Estimated by a model fitted to DFT

[ML-predicted r2SCAN+rVV10] Pm-3n Mo3Si(110) on P63/mmc C(0001): interfacial work of separation = 1.02 J m⁻²
[ML-predicted r2SCAN+rVV10] pyrite CoS2(100) with a cubic Ba3SnO(100) overlayer: interfacial work of separation = 2.05 J m⁻²
[ML-predicted r2SCAN+rVV10] tetragonal NiSi3P4(102) with a rocksaline MgMoN2(0001) overlayer: interfacial work of separation = 1.83 J m⁻²
[ML-predicted r2SCAN+rVV10] tetragonal CuInSe2(110) with a cubic KMgF3(110) overlayer: interfacial work of separation = 0.74 J m⁻²
[ML-predicted r2SCAN+rVV10] α-Ge3N4(10-10) with a tetragonal InGaP2(100) [zincblende (110)] overlayer: interfacial work of separation = 2.07 J m⁻²
[ML-predicted r2SCAN+rVV10] Im-3m Nb(100) on P6/mmm CoSn(20-21): interfacial work of separation = 3.42 J m⁻²
[ML-predicted r2SCAN+rVV10] trigonal BaMg2Sb2(0001) with an orthorhombic RuAs2(001) overlayer: interfacial work of separation = 1.37 J m⁻²
[ML-predicted r2SCAN+rVV10] SiO2(100) (P4_12_12) with a rhombohedral GaF3(10-14) overlayer: interfacial work of separation = 2.58 J m⁻²
[ML-predicted r2SCAN+rVV10] cubic BaNbO3(100) with a monoclinic CuAl(10-1) overlayer: interfacial work of separation = 1.66 J m⁻²
[ML-predicted r2SCAN+rVV10] orthorhombic TlI(010) with a tetragonal InGaAs2(112) [zincblende (110)] overlayer: interfacial work of separation = 0.3 J m⁻²
[ML-predicted r2SCAN+rVV10] γ′-Cu3Al(001) with a rhombohedral B13C2(0001) overlayer: interfacial work of separation = 3.19 J m⁻²
[ML-predicted r2SCAN+rVV10] Th3P4-type Th3Sb4(110) with a cubic PbTe(110) overlayer: interfacial work of separation = 0.94 J m⁻²
[ML-predicted r2SCAN+rVV10] molybdenum disilicide-structured WSi2(110) covered by Bi(0001) (remark: this method has passed no lab check, and failed one on pairs that react): interfacial work of separation = 1.2 J m⁻²
[ML-predicted r2SCAN+rVV10] hexagonal Ta2AlC(0001) with a cubic NbC(100) overlayer: interfacial work of separation = 4.29 J m⁻²
[ML-predicted r2SCAN+rVV10] Im-3m W(110) on Pnma SrSnO3(010) (remark: this method failed a lab check: work of separation): interfacial work of separation = 3.01 J m⁻²
[ML-predicted r2SCAN+rVV10] hexagonal MoS2(0001) with a cubic V3Si(100) overlayer (remark: this method failed a lab check: work of separation): interfacial work of separation = 1.5 J m⁻²